crystal; space group; functional; result
BaSi2; P4_2/nmc, tetragonal; ML-HSE06; ε∞ 12
NaLi3U6V4O30; I4_1/amd, tetragonal; ML-r²SCAN; ε∞ 3.6
Cs2Ba2SrO4; C2/m, monoclinic; ML-HSE06; ε∞ 3.4
H22C25SN2O5; P-1, triclinic; ML-HSE06; ε∞ 3.0
B2Dy2O7; P622; ML-r²SCAN; ε∞ 3.3
K2MgO2; Ibam, orthorhombic; ML-HSE06, on the structure from r2SCAN; ε∞ (HSE06) 2.6
12H AlON polytypoid (Al6O3N4); P6_3/mmc, hexagonal; ML-r2SCAN and HSE06; ε∞ 3.6
Gd(CN2)F; P2_1/m, monoclinic; ML-r²SCAN; ε∞ 4.0
MgCdSiTeAs4; I-4, tetragonal; ML-r²SCAN; ε∞ (r2SCAN) 11
Zn2SiPb6Se7O3; P-1, triclinic; ML-r²SCAN; ε∞ (r2SCAN) 8
CoB2S4O16; P21/c; ML-HSE06; ε∞ 2.4
Sr3HfMgN4; Cmcm; ML-r²SCAN; ε∞ 5.5
Al2HfS5; I-4m2, tetragonal; ML-r2SCAN+U+rVV10 and HSE06; ε∞ 5.8
Hg3BeSe4; P-43m, cubic; ML-r2SCAN and r2SCAN+rVV10; ε∞ 10
C6H11N7O4; P-1, triclinic; ML-HSE06; ε∞ 2.8
Cu2RuO5; P4mm; ML-HSE06; ε∞ 3.5
Y9Ga5S21; P63; ML-HSE06; ε∞ 6.3
Pd2OF5; C2/m, monoclinic; ML-r²SCAN; ε∞ 10
YCrNbO7; P-1, triclinic; ML-r²SCAN; ε∞ (r2SCAN) 4.0
CuFe(CN)4; Cmcm, orthorhombic; ML-r2SCAN+rVV10 and HSE06; ε∞ 3.4
Sr4MgAsHI6; C2/m, monoclinic; ML-HSE06; ε∞ 4.2
PbUNbO6; P-31c, trigonal; ML-r2SCAN+U and HSE06; ε∞ 4.7
CaZrS3; R-3, rhombohedral; ML-r²SCAN; ε∞ (r2SCAN) 6.2
In2ZrSe3; Cc, monoclinic; ML-HSE06; ε∞ 12